Rough figures, taken from calculations and perturbed at random.

The approximate HSE06 hybrid DFT data give the E_CBM - E(+3/0) for C_O–Ge_In in bixbyite indium oxide (Ia-3, #206) (remark: at or just beyond a band edge in HSE06) as 0.04 eV.
The approximate HSE06 hybrid DFT number for the E_b for N_O⁻¹ + N_O⁻¹ ⇌ (N_O–N_O)⁻² (energy released on pairing) of N_O–N_O in tetragonal germanium dioxide is about 0.03 eV.
For reference, the approximate HSE06 hybrid DFT E_b for C_O⁺⁴ + Hᵢ⁺¹ ⇌ (C_O–Hᵢ)⁺⁵ (energy released on pairing) for C on O's site next to interstitial H in bixbyite In2O3 (Ia-3) (remark: the host may rearrange around C_O–H_i(+5); C_O–H_i(+5) may not be converged; the host may rearrange around C_O(+4)) is -1.2 eV.
According to approximate HSE06 hybrid DFT, the E_b for Ta_Hf⁺¹ + Oᵢ⁻² ⇌ (Ta_Hf–Oᵢ)⁻¹ (energy released on pairing) for Ta_Hf–Oᵢ in ordered Hf₀.₅Zr₀.₅O₂ (Pc, #7, an ordered alloy) equals about -0.4 eV.
If you need the E_b for Nᵢ⁻¹ + Oᵢ⁰ ⇌ (Nᵢ–Oᵢ)⁻¹ (energy released on pairing) for Nᵢ–Oᵢ in 4H-silicon carbide (P6₃mc, #186) (remark: N_i–O_i can rearrange into a lower defect; N_i can rearrange into a lower defect), approximate HSE06 hybrid DFT gives 1.87 eV.
Approximate HSE06 + spin-orbit coupling energy of segregation from the bulk for sample 3 of silicon contacted by amorphous Hf₀.₅₀Si₀.₅₀ with the Si atom at site 2 of plane 1 (adjacent to 3 Hf and 3 Si) replaced by C: -0.82 eV.
Our approximate r2SCAN meta-GGA estimate of the GB segregation energy E_seg per defect for Mo Σ5(310) GB + S_i (site 1) + S_i (site 3) is -2.4 eV.
Within approximate dielectric-dependent hybrid + spin-orbit coupling, the E_v(first layer) - E_v(second layer) for a SrSnO₃/BaHf₀.₇₅Sn₀.₂₅O₃ heterostructure grown on SrSnO₃(001) comes to -0.2 eV.
Note that the approximate HSE06 + spin-orbit coupling E_c(second layer) - E_c(first layer) for a ZnSe/Hg₀.₄₃₇₅Zn₀.₅₆₂₅S₀.₈₁₂₅Te₀.₁₈₇₅ heterostructure grown on GaAs(001) is -0.94 eV.
With approximate r2SCAN meta-GGA, the vacancy formation energy (VFE) for Mg migration by the vacancy mechanism in W (Im-3m, bcc, on W's site, paired with a vacancy of W) is 3.7 eV.
According to approximate HSE06 hybrid DFT, the E_b for C_Si⁰ + C_Si⁰ ⇌ (C_Si–C_Si)⁰ (energy released on pairing) for C_Si–C_Si in silicon equals about -1.41 eV.
The approximate r2SCAN meta-GGA prediction for the E(-2/-3) - E_VBM of W vacancy in 2H-WSe2 (P63/mmc) is 1.1 eV.
In the approximate HSE06 hybrid DFT description of the Si₀.₇₅Ge₀.₂₅/Si(110) heterostructure with an interfacial Ge or Si atom replaced by Se (1.19×10¹⁴ per cm²) (remark: the alloy is an ordered stand-in), the total energy with the impurity replacing Ge in the first atomic layer of Si₀.₇₅Ge₀.₂₅ minus that with it at the main interface site is about 0.0 eV.
Entry for C on O's site next to Si on Ga's site in β-Ga2O3 (C2/m): approximate r2SCAN meta-GGA minimum energy found with respect to the nearest pair for charge -1 and defect–defect distance 3.57 Å = about 0.23 eV.
The work per unit area to separate the interface without relaxation for a NbV gate electrode on a-Al₂O₃ (remark: a learned potential made the glass), according to approximate r2SCAN meta-GGA, is about 2.8 J m-2.
With approximate r2SCAN meta-GGA, the minimum segregation energy for Te-doped Co at 800 K is about -0.88 eV.
Our approximate r2SCAN (VASP, relaxed) estimate of the energy of segregation from the bulk for silicon contacted by amorphous Ti₀.₅₀Si₀.₅₀ (sample 3) with In in place of Si at site 1 of plane 3 (4 neighboring Si atoms) is -1.32 eV.
